Compound & Symmetry & Case & Method & Remark & Result \\
\hline
orthorhombic Al$_{12}$Te$_9$As$_4$Se$_3$ & No. 46 & Si incorporated on the As sublattice & ML-DFT-HSE06 & further charges may be stable & (+/0) donor level above the valence band 0.19 eV \\
iridium(111) coating on CrB-type niobium monoboride (010) & - & - & ML-r²SCAN+rVV10 & this method failed a lab check & ideal work of separation 5.44 J m-2 \\
rhombohedral SnPtF$_6$ & No. 148 & H interstitial & an ML model of the study of a defect (r²SCAN+rVV10, against HSE06's band edges) & further charges may be stable & E$_{form}$ (mid-gap Fermi level, growth conditions favoring the defect) 1.36 eV \\
(10$\bar{1}$2)-oriented trigonal SrPtGeO$_6$ surface & No. 163 & from the bulk band edges & ML-DFT-r2SCAN & - & ionization potential (IP) 6.13 eV \\
tetragonal Mn$_2$ZrO$_4$ & No. 139 & Zr-on-Mn antisite defect, at the chemical potential limit most favorable to the defect & ML-r²SCAN with HSE06 band edges & further charges may be stable & ΔH$_f$ (E$_F$ = E$_{VBM}$ + E$_g$/2) 0.15 eV \\
monoclinic Ti$_3$Ni$_6$Sb$_2$O$_{16}$ & No. 12 & - & ML-DFT-HSE06 & - & high-frequency relative permittivity 4.89 \\
niobium(110) coating on rock salt-type magnesium oxide (110) & - & - & ML-r²SCAN+rVV10 with HSE06 band edges & - & Schottky barrier height for electrons 2.41 eV \\
gallium nitride with an a-Sc$_{0.6}$Er$_{0.4}$O$_{1.5}$ overlayer & - & - & ML-r²SCAN with hybrid band edges & a learned potential made the glass; this method failed a lab check; 4f levels left out & barrier height for electrons going from GaN to Sc$_{0.6}$Er$_{0.4}$O$_{1.5}$ 1.59 eV \\
monoclinic Ag$_2$La$_2$Te$_3$Se & No. 5 & - & ML-r²SCAN+rVV10 & - & compression modulus 50.9 GPa \\
monoclinic Na$_3$Ga$_3$HfO$_8$ & No. 8 & - & ML-DFT-r2SCAN & - & formation enthalpy -2.37 eV/atom \\
amorphous Ge23Te29Se48 & - & - & ML-r²SCAN+rVV10 & a learned potential made the glass & mass density ρ$_m$ 4.65 g/cm^3 \\
triclinic Cs$_4$Mo$_5$O$_{17}$ & No. 2 & - & ML-DFT-r2SCAN & - & isotopically pure average lattice thermal conductivity at 300 K (r2SCAN, BTE) 0.46 W/m-K \\